{"compound": "Sr2ScGa3Si4", "space_group": "P-4m2", "method": "ML-r2SCAN", "reflectance (450 nm) [%]": 51.7}
{"compound": "La7Ga2", "space_group": "P-31m", "method": "ML-r2SCAN", "density [g/cm³]": 6.32}
{"compound": "Cu2 La1 O7 Sr2 Tl1", "space_group": "P4/mmm", "method": "ML-r2SCAN", "elastic constant (C44) [GPa]": 53.2}
{"compound": "Ir2 Mn1 Sn3", "space_group": "P4/mmm", "method": "ML-r2SCAN", "states at the Fermi level [per eV per atom]": 0.412}